Formula; Symmetry; Case; Functional; Remark; Result
ScAl3(100) [Pm-3m]/Ca4As2O(101) [I4/mmm]; -; -; ML-r2SCAN+rVV10; this method failed a lab check; ideal work of separation (W_sep) 1.22 J/m²
Sn2Bi3SeIF10; P-1; -; ML-r2SCAN+rVV10; without LO-TO splitting; highest optical phonon frequency at Γ 434 1/cm
HfGe2; Cmcm; (201) surface; ML-r2SCAN+rVV10; -; work function Φ 4.42 eV
Ce4Bi2O; I4/mmm; -; ML-HSE06; -; estimated band gap 0.00 eV
Hg2SeS4; C2; -; ML-r2SCAN+rVV10; -; effective hole mass 1.11 mₑ
Sb; C2/m; dilute-limit La incorporation; ML-r2SCAN+rVV10; -; solution energy relative to the elemental solute -1.72 eV
SiAs2Se5; P2_1/c; -; ML-r2SCANh; without LO-TO splitting; highest optical phonon frequency at Γ 457 1/cm
1T-TaSe2/1L-PtSe2 contact; -; -; ML-r2SCAN+rVV10; -; unrelaxed work of separation W_sep 0.29 J/m²